Surrogate-model predictions

| Compound | Functional | Remark | Ideal work of separation (W$_{sep}$) [J m⁻²] |
|---|---|---|---|
| I4/m Ta4N5(100) on P63/mmc Tc(10-10) | ML-predicted r2SCAN+rVV10 | - | 3.52 |
| LaMg(100) [Pm-3m] on an OsAl$_2$(101) [I4/mmm] substrate | ML-predicted r2SCAN+rVV10 | this method failed a lab check: work of separation | 2.93 |
| PtSe$_2$(0001) [P-3m1] on a ZrTe(10-10) [P-6m2] substrate | ML-predicted r2SCAN+rVV10 | - | 0.32 |
| MgCu$_2$(111) [Fd-3m] on a Ta$_2$Ni(110) [I4/mcm] substrate | ML-predicted r2SCAN+rVV10 | - | 4.42 |
| Zr$_2$Se(100) [Pnnm] on a Cu(111) [Fm-3m] substrate | ML-predicted r2SCAN+rVV10 | - | 1.91 |
| P21/m Bi2In4S9(100) on F-43m ZnSe(100) | ML-predicted r2SCAN+rVV10 | - | 0.37 |
| NbAs(103) [I4$_1$md] on a V$_6$Si$_5$(010) [Ibam] substrate | ML-predicted r2SCAN+rVV10 | - | 2.77 |
| ZnGeP$_2$(100) [I-42d] on a BaO$_2$(001) [I4/mmm] substrate | ML-predicted r2SCAN+rVV10 | - | 1.06 |